Surrogate-model predictions

Formula & Symmetry & Case & Functional & Remark & Result \\
\hline
rutile TiO$_2$ & - & Te$_\text{i}$ migration, q = 0 & ML-hybrid DFT (HSE06) & - & migration barrier 1.08 eV \\
monoclinic ZnGaInO$_4$ & #10 & pair made of a W substitutional on Zn and an As substitutional on Zn (W$_\text{Zn}$–As$_\text{Zn}$), modeled as an ordered alloy & ML-predicted hybrid DFT (HSE06) & - & binding energy (energy released on pairing) for Fermi level at the valence band maximum -3.7 eV \\
hexagonal BN & - & pair made of a Ti substitutional on B and an O substitutional on N (Ti$_\text{B}$–O$_\text{N}$) & ML-estimated hybrid DFT (HSE06) & - & binding energy (energy released on pairing) for (O$_\text{N}$–Ti$_\text{B}$)$^{×}$ from O$_\text{N}^{•}$ + Ti$_\text{B}$′ 2.91 eV \\
SiC & F-43m & Re migration by the vacancy mechanism, 3C, on Si's site, paired with a vacancy of Si, charge 0 & ML-estimated DFT (r2SCAN) & - & migration barrier 4.52 eV \\
c-Si & - & pair made of an interstitial vanadium atom and a substitutional In dopant & estimated hybrid DFT (HSE06) & - & binding energy (energy released on pairing) for neutral defects 1.54 eV \\
polar orthorhombic HfO$_2$ & - & Pd$_\text{i}$ migration, q = +4 & surrogate hybrid DFT (HSE06) & - & migration barrier 3.08 eV \\
monoclinic ZrHfO$_4$ & #7 & pair made of a Zn substitutional on Zr and an Y substitutional on Hf (Zn$_\text{Zr}$–Y$_\text{Hf}$), modeled as an ordered alloy & ML-estimated hybrid DFT (HSE06) & shallow levels aren't counted & (0/1-) charge transition level below the CBM 4.64 eV \\
zircon-type ZrSiO$_4$ & - & pair made of a Ti substitutional on Zr and an As substitutional on O (Ti$_\text{Zr}$–As$_\text{O}$) & estimated hybrid DFT (HSE06) & shallow levels aren't counted & (0/1-) charge transition level above the VBM 2.94 eV \\